amorphous Si36Ge30Sc23Mg11 oxynitride with 13% N was studied in an ML model of a learned potential, where its volumetric mass density equals 3.22 g/cm3.